Machine-learning estimates (not simulated directly)

[ML-r2SCAN+D3] Ga–As–Te–Se glass (20 at.% Ga, 4 at.% As, 68 at.% Te and 8 at.% Se) (remark: a learned potential made the glass): estimated band gap (tail states excluded) = 0.98 eV
[ML-HSE06] Ge–As–Se–S glass (34 at.% Ge, 25 at.% As, 14 at.% Se and 27 at.% S) (remark: a learned potential made the glass): estimated band gap (tail states excluded) = 1.94 eV
[ML-HSE06] Ga–Te–Se glass (7 at.% Ga, 60 at.% Te and 33 at.% Se) (remark: a learned potential made the glass): estimated band gap (tail states excluded) = 1.27 eV
[ML-HSE06] amorphous Ce20Si14Te37S29 (remark: a learned potential made the glass): estimated band gap (tail states excluded) = 2.24 eV
[ML-r²SCAN] SiSrAlTiOx glass (Si:Sr:Al:Ti = 67:22:5:6) (remark: a learned potential made the glass): estimated band gap including tail states = 3.48 eV
[ML-HSE06] amorphous Si55La34Ti11 oxide (remark: a learned potential made the glass): estimated band gap including tail states = 4.95 eV
[ML-HSE06] amorphous Ge24Ga7As7S47Se15 (remark: a learned potential made the glass): estimated band gap (tail states excluded) = 2.58 eV
[ML-HSE06] Ge–Si–Sb–Te–Se glass (33 at.% Ge, 12 at.% Si, 15 at.% Sb, 33 at.% Te and 7 at.% Se) (remark: a learned potential made the glass): estimated band gap (tail states excluded) = 1.37 eV
[ML-HSE06] Si-Sc-O-N glass (cation ratio Si:Sc = 78:22, N/(N+O) = 0.28) (remark: a learned potential made the glass): estimated band gap including tail states = 4.38 eV
[ML-r²SCAN] amorphous As66Y34 oxide (remark: a learned potential made the glass): estimated band gap including tail states = 3.64 eV
[ML-r2SCAN+D3] Ge–Se–S glass (28 at.% Ge, 49 at.% Se and 23 at.% S) (remark: a learned potential made the glass): estimated band gap (tail states excluded) = 1.92 eV
[ML-HSE06] GaYTiOx glass (Ga:Y:Ti = 42:37:21) (remark: a learned potential made the glass): estimated band gap including tail states = 4.57 eV
[ML-HSE06] amorphous Ga6Sb10Se74S10 (remark: a learned potential made the glass): estimated band gap (tail states excluded) = 1.76 eV
[ML-r2SCAN+D3] As–Sb–Se glass (13 at.% As, 21 at.% Sb and 66 at.% Se) (remark: a learned potential made the glass): estimated band gap (tail states excluded) = 1.28 eV
[ML-r²SCAN] SiTaAlOx glass (Si:Ta:Al = 86:9:5) (remark: a learned potential made the glass): estimated band gap including tail states = 4.32 eV
[ML-HSE06] Si-La-O-N glass (cation ratio Si:La = 66:34, N/(N+O) = 0.32) (remark: a learned potential made the glass): estimated band gap including tail states = 4.37 eV
[ML-HSE06] amorphous Ga37Ge9Sb45S9 (remark: a learned potential made the glass): estimated band gap (tail states excluded) = 1.50 eV
[ML-r2SCAN+D3] Ga–Si–Sb–Se glass (2 at.% Ga, 3 at.% Si, 7 at.% Sb and 88 at.% Se) (remark: a learned potential made the glass): estimated band gap (tail states excluded) = 1.43 eV
[ML-r²SCAN] Si-Y-Ti-O-N glass (cation ratio Si:Y:Ti = 44:34:22, N/(N+O) = 0.23) (remark: a learned potential made the glass): estimated band gap including tail states = 2.50 eV
[ML-r2SCAN+D3] amorphous As23Se40Te37 (remark: a learned potential made the glass): estimated band gap (tail states excluded) = 1.19 eV
[ML-HSE06] Al-Si-O-N glass (cation ratio Al:Si = 53:47, N/(N+O) = 0.39) (remark: a learned potential made the glass): estimated band gap including tail states = 4.28 eV
[ML-HSE06] Ge–Te–Se glass (23 at.% Ge, 25 at.% Te and 52 at.% Se) (remark: a learned potential made the glass): estimated band gap (tail states excluded) = 1.92 eV
[ML-r2SCAN+D3] Ge–Si glass (29 at.% Ge and 71 at.% Si) (remark: a learned potential made the glass): estimated band gap (tail states excluded) = 1.69 eV
[ML-HSE06] amorphous Te24Al9S58Se9 (remark: a learned potential made the glass): estimated band gap (tail states excluded) = 1.77 eV